These calculated values have been blurred a little, so none is exact

crystal; space group; system; functional; result
gallium nitride; -; vacancy–Al defect pair (Va_N–Al_Ga); approximate HSE; E_bind for (Al_Ga-Va_N)[3+] formed from Al_Ga[0] + Va_N[3+] (positive if bound) -0.42 eV
hafnium oxide; No. 29; O–Ti defect pair (O_i–Ti_Hf); approximate HSE; E_bind for (Ti_Hf-O_i)[0] formed from Ti_Hf[0] + O_i[0] (positive if bound) 0.36 eV